ML-DFT (r2SCAN) predicts that ordered SrZnSi0.75Ge0.25 [P63/mmc] has a predicted electronic band gap of 0.0 eV.